# Neural-network predictions

formula, symmetry, case, theory, remark, transition level ε(+1/0) measured from the VBM [eV]
Hf3TiO8, P-1, V_Hf defect, ML-r²SCAN with HSE06 band edges, further charges may be stable, 1.07
HfSiO4, Cmmm, V_O defect, ML-DD-RSH-CAM, further charges may be stable, 4.76
RbCu2VS4, Ama2, H_i defect, ML-hybrid DFT (HSE06), further charges may be stable, 0.61
BaAgTeF, P4/nmm, Co_Ag defect, ML-r²SCAN+rVV10 with HSE06 band edges, further charges may be stable, 0.77
Sr2Si, Pnma, H_i defect, ML-hybrid DFT (HSE06), further charges may be stable, 0.60
TiO2, P4_2/mnm, Mn_Ti defect, ML-r²SCAN with HSE06 band edges, further charges may be stable, 0.73
In7GaO12, C2/c, Cl on O's site, ML-r²SCAN with HSE06 band edges, further charges may be stable, 2.66
Ag2ZnSiSe4, I-4, P_Si defect, ML-r²SCAN with HSE06 band edges, further charges may be stable, 1.52
KTcO4, I41/a, W on Tc's site, ML-hybrid DFT (HSE06), further charges may be stable, 1.76
Hf3Mg4V6MoSN18, P-1, C_N defect, ML-r²SCAN with HSE06 band edges, further charges may be stable, 0.63
Ba2SrSeO6, Fm-3m, Se on Sr's site, ML-hybrid DFT (HSE06), further charges may be stable, 2.39
Sr2MgC6O6N6, R-3, Al_Mg defect, ML-hybrid DFT (HSE06), further charges may be stable, 4.83
Eu2YTaO6, P21/c, O vacancy, ML-hybrid DFT (HSE06), further charges may be stable, 1.38
Sr7NbSi4O17F, Pc, V_O defect, ML-DD-RSH-CAM, further charges may be stable, 5.67
Mg3ZnO4, P-43m, Fe_Mg defect, ML-hybrid DFT (HSE06), further charges may be stable, 3.19
Ba3Sc2Ge4O14, C2, V_Ba defect, ML-r²SCAN with HSE06 band edges, further charges may be stable, 0.90
CuAlAs4, P4_1, O_As defect, ML-hybrid DFT (HSE06), further charges may be stable, 0.31
antiperovskite K3OI, -, V_I defect, ML-hybrid DFT (HSE06), further charges may be stable, 1.14
Mn4Ta2O9, P63/m, O vacancy, ML-DD-RSH-CAM, further charges may be stable, 3.19
Bi2Al4O9, Pbam, Mo on O's site, ML-r²SCAN with HSE06 band edges, further charges may be stable, 2.78
BiGaIr2S6, P21/m, Si on Ga's site, ML-hybrid DFT (HSE06), further charges may be stable, 1.61
GaAlSb2, I-42d, Al_Ga defect, ML-r²SCAN with HSE06 band edges, further charges may be stable, 0.01
CsNbB2O6, Pmn2_1, F_O defect, ML-hybrid DFT (HSE06), further charges may be stable, 3.90
KNaGdTaO5, P4/nmm, N_O defect, ML-r²SCAN with HSE06 band edges, further charges may be stable, 1.34
Y2Si2O7, P2_1/c, V_Si defect, ML-r²SCAN with HSE06 band edges, further charges may be stable, 2.18
α-Mg3Sb2, -, Tb_Mg defect, ML-r²SCAN+rVV10 with HSE06 band edges, further charges may be stable; 4f levels left out, 0.60
CaFe4S7, Pmn2_1, Fe_i defect, ML-r²SCAN with HSE06 band edges, further charges may be stable, 1.95
Ga7AlSb8, F-43m, Sb on Ga's site, ML-r²SCAN with HSE06 band edges, further charges may be stable, 0.76
C8H4N2S2, P21/c, N vacancy, ML-hybrid DFT (HSE06), further charges may be stable, 0.27
CdZnTe2, Cm, Te_Zn defect, ML-r²SCAN+rVV10 with HSE06 band edges, further charges may be stable, 0.39
RuIn3, P4_2/mnm, Ge_In defect, ML-hybrid DFT (HSE06), further charges may be stable, 0.52
Sr3MgSb2O9, P63/mmc, F on O's site, ML-hybrid DFT (HSE06), further charges may be stable, 4.00